Surrogate-model predictions

At the ML-estimated r2SCAN+rVV10 level, R-3m Sb(0001) on P63/mcm Ta5N6(0001) shows a W_sep of 1.79 J m⁻².
According to ML-estimated r2SCAN+rVV10, Pt₃Te₄ (0001) [R3̄m] on a Ba₂ZrS₄ (110) [I4/mmm] substrate (remark: this method failed a lab check: work of separation) has a W_sep of 0.31 J m⁻².
According to ML-estimated r2SCAN+rVV10, P4/nmm BiOBr(001) on I-42d CuPN2(101) has a W_sep of 0.46 J m⁻².
At the ML-estimated r2SCAN+rVV10 level, LaGa₂ (101̄1) [P6/mmm] on a Zr₃Al₃C₅ (0001) [P6₃/mmc] substrate shows a W_sep of 2.13 J m⁻².
At the ML-estimated r2SCAN+rVV10 level, In (101) [I4/mmm] on a ZrB₂ (0001) [P6/mmm] substrate shows a W_sep of 3.32 J m⁻².
At the ML-estimated r2SCAN+rVV10 level, Fd-3m YRh2(100) on Pm-3n Nb3Te(100) shows a W_sep of 4.54 J m⁻².
According to ML-estimated r2SCAN+rVV10, MoTe₂ (001) [P2₁/m] on a Ni₅Ge₃ (100) [C2] substrate has a W_sep of 1.21 J m⁻².
According to ML-estimated r2SCAN+rVV10, RbN₃ (100) [I4/mcm] on a CdSe (101̄0) [P6₃mc] substrate has a W_sep of 0.34 J m⁻².
According to ML-estimated r2SCAN+rVV10, Pt (111) in contact with TiAl-terminated Ti₃AlN (111) (remark: this method has passed no lab check, and failed one on pairs that react) has a W_sep of 5.85 J m⁻².
At the ML-estimated r2SCAN+rVV10 level, Na (110) in contact with HfSi (111) (remark: this method has passed no lab check, and failed one on pairs that react) shows a W_sep of 1.12 J m⁻².
According to ML-estimated r2SCAN+rVV10, W₅Si₃ (100) [I4/mcm] on a B (011̄2) [R3̄m] substrate (remark: this method failed a lab check: work of separation) has a W_sep of 3.34 J m⁻².
At the ML-estimated r2SCAN+rVV10 level, WN (101̄0) [P6̄m2] on a Mg (101̄1) [P6₃/mmc] substrate shows a W_sep of 1.76 J m⁻².
According to ML-estimated r2SCAN+rVV10, C (0001) [P6₃/mmc] on a Ti₃Se₄ (101̄0) [P6₃/m] substrate has a W_sep of 0.85 J m⁻².
At the ML-estimated r2SCAN+rVV10 level, Nb(110) on WO3(001) (monoclinic tungsten trioxide structure) (remark: this method failed a lab check: a work of adhesion's change between two substrates) shows a W_sep of 2.69 J m⁻².
At the ML-estimated r2SCAN+rVV10 level, Fm-3m CaF2(111) on Fm-3m Li2Te(111) shows a W_sep of 0.44 J m⁻².
At the ML-estimated r2SCAN+rVV10 level, Ir (111) in contact with Ta-terminated Ta₂B (001) (remark: this method has passed no lab check, and failed one on pairs that react) shows a W_sep of 6.14 J m⁻².
At the ML-estimated r2SCAN+rVV10 level, MoC (112̄0) [P6̄m2] on a Pt₃Si (111̄) [C2/m] substrate shows a W_sep of 4.32 J m⁻².
According to ML-estimated r2SCAN+rVV10, Cmcm Fe3Al2Si4(001) on P4/nmm HfSiS(001) has a W_sep of 1.42 J m⁻².
According to ML-estimated r2SCAN+rVV10, ZrGe (110) [Pnma] on a Zn₃P₂ (100) [P4₂/nmc] substrate (remark: this method failed a lab check: work of separation) has a W_sep of 1.72 J m⁻².
According to ML-estimated r2SCAN+rVV10, CuAl₂ (211) [I4/mcm] on an AlInP₂ (112) [P4̄m2] [zincblende (110)] substrate (remark: this method failed a lab check: work of separation) has a W_sep of 1.31 J m⁻².
According to ML-estimated r2SCAN+rVV10, Pd₃Sn (100) [Pm3̄m] on a BaTe₃ (001) [P4̄2₁m] substrate (remark: this method failed a lab check: work of separation) has a W_sep of 1.93 J m⁻².
According to ML-estimated r2SCAN+rVV10, Pm-3m LaMg(100) on P63/mmc Ti(10-11) has a W_sep of 2.3 J m⁻².
At the ML-estimated r2SCAN+rVV10 level, CaGeN₂ (110) [I4̄2d] on a Si (110) [Fd3̄m] substrate shows a W_sep of 2.04 J m⁻².
At the ML-estimated r2SCAN+rVV10 level, Pm-3m BaNbO3(100) on P63/mmc Re(0001) shows a W_sep of 2.55 J m⁻².
According to ML-estimated r2SCAN+rVV10, P-421m BaTe3(001) on F-43m BN(100) has a W_sep of 0.59 J m⁻².
According to ML-estimated r2SCAN+rVV10, Pmmn CuTe(001) on Cmce Bi2TeO6(110) (remark: this method failed a lab check: work of separation) has a W_sep of 0.33 J m⁻².
According to ML-estimated r2SCAN+rVV10, TaIr₃ (100) [Pm3̄m] on a ZnGa₂O₄ (100) [Fd3̄m] substrate (remark: this method failed a lab check: work of separation) has a W_sep of 3.12 J m⁻².
At the ML-estimated r2SCAN+rVV10 level, LaB₆ (111) [Pm3̄m] on a La (0001) [P6₃/mmc] substrate shows a W_sep of 2.21 J m⁻².
At the ML-estimated r2SCAN+rVV10 level, TiN (100) [Fm3̄m] on an InGaO₃ (101̄2) [P6₃/mmc] substrate (remark: this method failed a lab check: work of separation) shows a W_sep of 2.14 J m⁻².
According to ML-estimated r2SCAN+rVV10, P4/mmm FePt(101) on R-3m RbHoSe2(10-14) (remark: this method failed a lab check: work of separation) has a W_sep of 1.31 J m⁻².
According to ML-estimated r2SCAN+rVV10, Ta₂Si (101) [I4/mcm] on an In₄Se₃ (010) [Pnnm] substrate (remark: this method failed a lab check: work of separation) has a W_sep of 1.57 J m⁻².
At the ML-estimated r2SCAN+rVV10 level, ThTe (110) [Pm3̄m] on an YP (100) [Fm3̄m] substrate shows a W_sep of 1.13 J m⁻².